Rough figures, taken from calculations and perturbed at random

monoclinic HfO2 (space group P21/c), empty O lattice site and N occupying one O site side by side / approximate HSE06 (remark: at or just beyond a band edge in HSE06) / -2/-3 level, VBM-referenced: 6.01 eV